A fitted model's guesses for real and hypothetical materials (not simulated directly):

ML-r2SCAN+rVV10 shifted to the HSE06 gap run on trigonal CaTlLiCl6 (P-31c) finished: birefringence at 589 nm = 0.019
ML-r2SCAN run on monoclinic In2Ti4Mg3 (C2/m) finished: colour CIELAB (L*) = 80
ML-r2SCAN run on orthorhombic InY2 (Pnma) finished: rms Fermi velocity = 2.5 ×10⁵ m/s
ML-r2SCAN run on monoclinic Al7Tl3S12 (P2_1) finished: widest phonon gap = 34 cm-1